* Nb2O5 (100)/InP (110): ML-r2SCAN+rVV10 with HSE06 band edges E_v(Nb2O5) - E_v(InP) -2.84 eV
* AgBr (100)/6H SiC (10-10): ML-r2SCAN+rVV10 with HSE06 band edges E_v(AgBr) - E_v(SiC) 0.27 eV
* P-3m1 Mg3Sb2(0001) on I4/mmm Ca4Sb2O(001): ML-r2SCAN+rVV10 with HSE06 band edges E_v(Mg3Sb2) - E_v(Ca4Sb2O) 0.50 eV
* Gd2O3 (110)/AlInN2 (010) [wurtzite (10-10)]: ML-r2SCAN+rVV10 with HSE06 band edges (remark: 4f levels left out) E_v(Gd2O3) - E_v(AlInN2) -1.28 eV
* Ga2S3 (010)/SiSe2 (010): ML-r2SCAN+rVV10 with HSE06 band edges E_v(Ga2S3) - E_v(SiSe2) 0.40 eV
* GaP (110)/RbGeI3 (110): ML-r2SCAN+rVV10 with HSE06 band edges E_v(GaP) - E_v(RbGeI3) -0.80 eV
* P21/m Zn3Mo2O9(10-2) on P42/mnm TiO2(101): ML-r2SCAN+rVV10 with HSE06 band edges E_v(Zn3Mo2O9) - E_v(TiO2) -0.28 eV
* BiOI (001)/InGaO3 (11-20): ML-r2SCAN+rVV10 with HSE06 band edges E_v(BiOI) - E_v(InGaO3) -0.32 eV
* B4C (010)/SiC2N4 (111): ML-r2SCAN+rVV10 with HSE06 band edges E_v(B4C) - E_v(SiC2N4) 1.40 eV
* Fm-3m NaI(110) on I4/mmm PbF4(001): ML-r2SCAN+rVV10 with HSE06 band edges E_v(NaI) - E_v(PbF4) 3.62 eV
* As2Se3 (010)/Ba3As14 (010): ML-r2SCAN+rVV10 with HSE06 band edges E_v(As2Se3) - E_v(Ba3As14) -0.21 eV
* Cmcm InI(010) on Fm-3m MgO(100): ML-r2SCAN+rVV10 with HSE06 band edges E_v(InI) - E_v(MgO) 1.81 eV
* P-3m1 Mg3Nb6O11(11-20) on F-43m BAs(110): ML-r2SCAN+rVV10 with HSE06 band edges E_v(Mg3Nb6O11) - E_v(BAs) -0.13 eV
* NaTmS2 (0001)/Te (10-10): ML-r2SCAN+rVV10 with HSE06 band edges (remark: 4f levels left out) E_v(NaTmS2) - E_v(Te) -0.30 eV
* Cu2SnS3 (010)/AlInP2 (100) [zincblende (110)], lattice match 2: ML-r2SCAN+rVV10 with HSE06 band edges E_v(Cu2SnS3) - E_v(AlInP2) 0.61 eV
* rhombohedral CuAlO2 (01-12)/CaCN2 (01-12): ML-r2SCAN+rVV10 with HSE06 band edges E_v(CuAlO2) - E_v(CaCN2) 0.62 eV
* InSe (0001) [P-6m2]/MgAl2O4 (111): ML-r2SCAN+rVV10 with HSE06 band edges E_v(InSe) - E_v(MgAl2O4) 0.26 eV
* ScN (100)/FeSe2 (010): ML-r2SCAN+rVV10 with HSE06 band edges E_v(ScN) - E_v(FeSe2) 0.64 eV
* trigonal GeO2 (10-11)/Bi2Te2S (0001): ML-r2SCAN+rVV10 with HSE06 band edges E_v(GeO2) - E_v(Bi2Te2S) -3.28 eV
* R-3m Tl2O(0001) on F-43m InP(100): ML-r2SCAN+rVV10 with HSE06 band edges E_v(Tl2O) - E_v(InP) -0.37 eV
* Pnma YCrO3(100) on P42/mnm TiO2(100): ML-r2SCAN+rVV10 with HSE06 band edges E_v(YCrO3) - E_v(TiO2) 0.30 eV
* CaO (100)/TaON (100): ML-r2SCAN+rVV10 with HSE06 band edges E_v(CaO) - E_v(TaON) 1.46 eV
* tetragonal PbTiO3 (100)/Dy2O3 (110): ML-r2SCAN+rVV10 with HSE06 band edges (remark: 4f levels left out) E_v(PbTiO3) - E_v(Dy2O3) 1.11 eV
* triclinic HfZrO4 (001) [baddeleyite (001)]/CaGe2O5 (10-1): ML-r2SCAN+rVV10 with HSE06 band edges E_v(HfZrO4) - E_v(CaGe2O5) -0.10 eV